Properties predicted by machine learning for real and hypothetical materials (not calculations):

[ML-r²SCAN] Pd4Ag3Ga3La2 (P4/mmm): Debye temperature = 213 K
[ML-r²SCAN] Rh6Sr2P3 (P-62m): interband ε2 (0.75 eV) = 42
[ML-r²SCAN] MnLa6Ge2S14 (P3): hole mass (along c) = 7 m_e
[ML-r²SCAN] Rh9Li2In (R-3m): width of hyperbolic range = 0.00 eV
[ML-r²SCAN] Sr3GaRhO6 (R-3c), neutral O vacancy, O-rich: unrelaxed formation energy = 5.0 eV
[ML-r²SCAN] SnPd3Ca2 (I4/mcm): colour CIELAB (L*) = 79
[ML-r²SCAN] Mg2Y (Imma): reflectance (633 nm) = 54 %
[ML-r2SCAN with HSE06's shift] (Ga0.76La0.24)2O3 glass (remark: a learned potential made the glass; this method failed a lab check): refractive index at 633 nm = 1.92